Surrogate-model predictions

With ML-estimated HSE06, we obtain for Al migration by the interstitial mechanism in HfZrO4 [Pc] (ordered ferroelectric, charge +1) a migration barrier of 1.91 eV.
With surrogate r²SCAN, we obtain for diffusion of gallium-site lithium via gallium vacancies in cubic GaAs (gallium(III) arsenide) [No. 216] (zinc-blende, charge state -5) a migration barrier of 1.82 eV.
With ML-r²SCAN, we obtain for zirconium interstitial migration in cubic Si (elemental silicon) [No. 227] (diamond-cubic, charge state +2) a migration barrier of 1.87 eV.
Calculations on B migration by the vacancy mechanism in YOF [R-3m] (rhombohedral, on Y's site, paired with a vacancy of Y, charge -3) with ML-estimated r²SCAN yield a migration barrier of 2.35 eV.
With ML-HSE06, we obtain for diffusion of yttrium-site tungsten via yttrium vacancies in cubic Y₂O₃ (yttrium(III) oxide) [No. 206] (bixbyite, charge state -2) a migration barrier of 3.33 eV.
With ML-estimated HSE06, we obtain for diffusion of magnesium-site iron via magnesium vacancies in cubic MgO (magnesia) [No. 225] (rock-salt, charge state -2) a migration barrier of 1.97 eV.
With ML-r²SCAN, we obtain for tantalum interstitial migration in cubic Sc₂O₃ (scandium(III) oxide) [No. 206] (bixbyite, charge state +3) a migration barrier of 2.4 eV.
Calculations on diffusion of boron-site beryllium via boron vacancies in cubic BN (boron nitride) [No. 216] (zinc-blende, charge state -4) with ML-estimated HSE06 yield a migration barrier of 2.99 eV.
Calculations on tin interstitial migration in cubic GaSb (gallium(III) antimonide) [No. 216] (zinc-blende, charge state +2) with estimated r²SCAN yield a migration barrier of 1.14 eV.
Calculations on hydrogen interstitial migration in tetragonal ordered In₀.₅Ga₀.₅As [No. 115] (ordered zinc-blende, charge state -1) with ML-predicted r²SCAN yield a migration barrier of 0.72 eV.
Calculations on tungsten interstitial migration in cubic CdTe (cadmium(II) telluride) [No. 216] (zinc-blende, charge state +3) with ML-r²SCAN yield a migration barrier of 1.2 eV.
With ML-estimated HSE06, we obtain for Ru migration by the interstitial mechanism in ZnO [P63mc] (wurtzite, charge +4) a migration barrier of 1.57 eV.
With ML-estimated HSE06, we obtain for chromium interstitial migration in orthorhombic Si₂N₂O (disilicon dinitride oxide) [No. 36] (orthorhombic, charge state +3) a migration barrier of 0.7 eV.
With surrogate r²SCAN, we obtain for strontium interstitial migration in monoclinic Al₂O₃ (aluminium oxide) [No. 12] (θ-phase, charge state +2) a migration barrier of 1.08 eV.
With estimated HSE06, we obtain for Si migration by the interstitial mechanism in HfO2 [P21/c] (monoclinic, charge +2) a migration barrier of 2.81 eV.
With ML-r²SCAN, we obtain for diffusion of platinum-site arsenic via platinum vacancies in cubic Pt (platinum) [No. 225] (fcc) a migration barrier of 0.94 eV.
With ML-estimated r²SCAN, we obtain for Pd migration by the interstitial mechanism in AlN [P63mc] (wurtzite, charge +2) a migration barrier of 1.51 eV.
Calculations on bromine interstitial migration in hexagonal BeO (beryllia) [No. 186] (wurtzite, charge state +1) with estimated r²SCAN yield a migration barrier of 1.91 eV.
With ML-r²SCAN, we obtain for diffusion of oxygen-site carbon via oxygen vacancies in trigonal GeO₂ (germanium oxide) [No. 152] (α-quartz, charge state 0) a migration barrier of 3.09 eV.
Calculations on bromine interstitial migration in cubic Ge (germanium) [No. 227] (diamond-cubic, charge state +3) with ML-predicted HSE06 yield a migration barrier of 1.85 eV.
Calculations on iron interstitial migration in monoclinic ZrO₂ (zirconium oxide) [No. 14] (monoclinic, charge state +4) with ML-r²SCAN yield a migration barrier of 2.8 eV.
Calculations on diffusion of titanium-site rhenium via titanium vacancies in cubic TiC (titanium monocarbide) [No. 225] (rock-salt) with ML-estimated r²SCAN yield a migration barrier of 5.08 eV.
Calculations on diffusion of silicon-site scandium via silicon vacancies in cubic SiC (carborundum) [No. 216] (3C, charge state -2) with estimated r²SCAN yield a migration barrier of 3.9 eV.
With ML-HSE06, we obtain for Si migration by the interstitial mechanism in WS2 [P63/mmc] (bulk 2H, charge -2) a migration barrier of 1.24 eV.
With ML-predicted r²SCAN, we obtain for silicon interstitial migration in cubic AlAs (aluminium arsenide) [No. 216] (zinc-blende, charge state -1) a migration barrier of 0.9 eV.
Calculations on vanadium migration by the interstitial mechanism in InP [F-43m] (zinc-blende, charge +2) with surrogate r²SCAN yield a migration barrier of 1.4 eV.
With surrogate r²SCAN, we obtain for antimony interstitial migration in hexagonal Si₃N₄ (trisilicon tetranitride) [No. 176] (β-phase, charge state +1) a migration barrier of 0.09 eV.